Approximate values from a learned model (not simulated directly).

Calculations on TaMoN in contact with CdTe (110) with ML-DFT (r2SCAN) yield a specific interfacial energy of 0.49 J/m².

Calculations on Gd in contact with InGaAs2 (110) with ML-DFT (r2SCAN) yield a specific interfacial energy of -3.56 J/m².

With ML-DFT (r2SCAN), we obtain for VRh in contact with AlGaAs2 (001) a specific interfacial energy of 0.50 J/m².

Calculations on Sc3Si5 on AlN(10-10) with ML-DFT (r2SCAN) yield a specific interfacial energy of 1.39 J/m².

With ML-DFT (r2SCAN), we obtain for Sc3CoC4 in contact with AlN (0001) a specific interfacial energy of 1.57 J/m².

With ML-DFT (r2SCAN), we obtain for VB2 in contact with SiGe (110) a specific interfacial energy of 1.52 J/m².

With ML-DFT (r2SCAN), we obtain for HfGa3 in contact with AlSb (110) a specific interfacial energy of 1.05 J/m².

Calculations on NbO in contact with Si (100), with interfacial Mo with ML-DFT (r2SCAN) yield a specific interfacial energy of -0.09 J/m².

Calculations on PdGe in contact with CdSe (000-1) with ML-DFT (r2SCAN) yield a specific interfacial energy of 0.82 J/m².

Calculations on ReB2 in contact with Ge (111) with ML-DFT (r2SCAN) yield a specific interfacial energy of 2.53 J/m².

Calculations on NbH2 in contact with Si (110) with ML-DFT (r2SCAN) yield a specific interfacial energy of 0.92 J/m².

With ML-DFT (r2SCAN), we obtain for CrSi on AlSb(001) a specific interfacial energy of 1.73 J/m².

With ML-DFT (r2SCAN), we obtain for ReO3 on H-terminated diamond(111) a specific interfacial energy of -0.60 J/m².

Calculations on YIr in contact with Ga2AsSb (110) with ML-DFT (r2SCAN) yield a specific interfacial energy of -0.23 J/m².

With ML-DFT (r2SCAN), we obtain for TiC in contact with Ge (110) a specific interfacial energy of 0.69 J/m².

Calculations on Mg2Y in contact with 6H-SiC (000-1) with ML-DFT (r2SCAN) yield a specific interfacial energy of 1.00 J/m².

Calculations on BeAu on AlGaN2(10-10) with ML-DFT (r2SCAN) yield a specific interfacial energy of 0.43 J/m².

Calculations on LaH2 in contact with AlGaSb2 (001) with ML-DFT (r2SCAN) yield a specific interfacial energy of -0.53 J/m².

Calculations on ScB12 in contact with GaP (100) with ML-DFT (r2SCAN) yield a specific interfacial energy of 1.37 J/m².

Calculations on V in contact with ZnS (001) with ML-DFT (r2SCAN) yield a specific interfacial energy of 0.05 J/m².

With ML-DFT (r2SCAN), we obtain for YRh2 on InP(001) a specific interfacial energy of -0.30 J/m².

Calculations on ScRh3 in contact with c-BN (001) with ML-DFT (r2SCAN) yield a specific interfacial energy of 3.32 J/m².

Calculations on Mg2La in contact with ZnSe (001) with ML-DFT (r2SCAN) yield a specific interfacial energy of -1.97 J/m².

Calculations on Pd2Si in contact with InAlP2 (001) with ML-DFT (r2SCAN) yield a specific interfacial energy of 0.95 J/m².